A fitted model's guesses.

compound  space group  theory  vibrational free energy at 50 K [meV atom⁻¹]
CrCu3InS7  P1  ML-DFT-r2SCAN  39